Machine-learning estimates, not calculations

Within estimated HSE06, a nickel interstitial defect neighboring a substitutional yttrium impurity at the silicon site in HfSiO₄ (I4₁/amd) (remark: shallow levels aren't counted) is found to have a transition level above valence band (+3/+2) of 0.29 eV.